Rough figures, taken from calculations and perturbed at random

According to approximate HSE06, one Zn atom in place of a host Cu atom and Zn at a site normally held by Cu side by side in cuprite Cu2O (remark: the host may rearrange around Zn_Cu–Zn_Cu(-1)) has a 0/-1 thermodynamic level below the CBM of 0.41 eV. At the approximate HSE06 level, the N_O-H_i complex in bixbyite In2O3 (remark: N_O–H_i(+6) is lower with its parts further apart; N_O–H_i(+6) may not be converged; N_O–H_i(+4) may not be converged; the host may rearrange around N_O–H_i(+6)) shows a charge transition level (+6/+4) below the conduction band minimum of 1.74 eV.